ML estimates for known or invented materials.

When SiAlO<sub>x</sub>N<sub>y</sub> glass (Si:Al = 77:23, O:N = 38:62) is calculated with ML-r2SCAN (remark: a learned potential made the glass), the dielectric constant κ (static) is 7.7. We ran ML-r2SCAN on AlMgO<sub>x</sub>N<sub>y</sub> glass (Al:Mg = 59:41, O:N = 70:30) (remark: a learned potential made the glass) and found that its dielectric constant κ (static) is 9.6. When W<sub>0.42</sub>Bi<sub>0.32</sub>Ge<sub>0.17</sub>Ga<sub>0.09</sub>O<sub>2.215</sub> glass is calculated with ML-r2SCAN (remark: a learned potential made the glass), the dielectric constant κ (static) is 13.7. We ran ML-r2SCAN on amorphous Ti61La21W18 oxide (remark: a learned potential made the glass) and found that its dielectric constant κ (static) is 24.8. When amorphous Mo61Al39 oxynitride with 17% N is calculated with ML-r2SCAN (remark: a learned potential made the glass), the dielectric constant κ (static) is 13.5. We ran ML-r2SCAN on amorphous In89Zn7Ge4 oxide (remark: a learned potential made the glass) and found that its dielectric constant κ (static) is 15.7. When Zn<sub>0.17</sub>Se<sub>0.45</sub>S<sub>0.38</sub> glass is calculated with ML-r2SCAN (remark: a learned potential made the glass), the dielectric constant κ (static) is 8.6. We ran ML-r2SCAN on Pb<sub>0.51</sub>Ti<sub>0.49</sub>O<sub>1.49</sub> glass (remark: a learned potential made the glass) and found that its dielectric constant κ (static) is 25.3.